Machine-learning estimates, not calculations

cubic Mo₃Si(110) grown on orthorhombic PdGe(111) was studied in ML-estimated r2SCAN+rVV10, where its work of separation equals 3.9 J/m². cubic SrTl(111) grown on cubic ScNi₂(100) was studied in ML-estimated r2SCAN+rVV10, where its work of separation equals 2.1 J/m². tetragonal Mn₃Ga(001) grown on tetragonal Cu₂ZnGeS₄(110) was studied in ML-estimated r2SCAN+rVV10 (remark: this method failed a lab check: work of separation), where its work of separation equals 2.1 J/m². tetragonal CoPt(100) grown on cubic ErMg(111) was studied in ML-estimated r2SCAN+rVV10, where its work of separation equals 4.3 J/m². Within ML-estimated r2SCAN+rVV10, cubic YbIn(100) grown on tetragonal Rb₂HgO₂(001) (remark: this method failed a lab check: work of separation) is found to have a work of separation of 0.7 J/m². Within ML-estimated r2SCAN+rVV10, hexagonal GdInO₃(10-10) grown on orthorhombic ZnCl₂(010) is found to have a work of separation of 1.3 J/m². Within ML-estimated r2SCAN+rVV10, cubic TiN(100) grown on cubic MgS(100) (remark: this method failed a lab check: work of separation) is found to have a work of separation of 0.6 J/m². Within ML-estimated r2SCAN+rVV10, cubic PrCd(100) grown on tetragonal BaCu₂O₂(001) (remark: this method failed a lab check: work of separation) is found to have a work of separation of 2.7 J/m². Fm-3m ZrC(100) on I4/mcm Mo5Si3(100) was studied in ML-estimated r2SCAN+rVV10, where its work of separation equals 3.4 J/m². Within ML-estimated r2SCAN+rVV10, P63/mmc Tc(10-10) on Pbcn Mo2C(101) is found to have a work of separation of 4.8 J/m². cubic MgAu(110) grown on hexagonal Sr(10-10) was studied in ML-estimated r2SCAN+rVV10, where its work of separation equals 1.4 J/m². Within ML-estimated r2SCAN+rVV10, trigonal TiTe₂(0001) grown on tetragonal Bi₂O₂Se(112) (remark: this method failed a lab check: work of separation) is found to have a work of separation of 0.4 J/m².